# A fitted model's guesses for possibly hypothetical materials

1. amorphous SiInGaSnOx (Si:In:Ga:Sn = 75:12:7:6): ML-r²SCAN+rVV10 (remark: a learned potential made the glass) average cation CN 4.21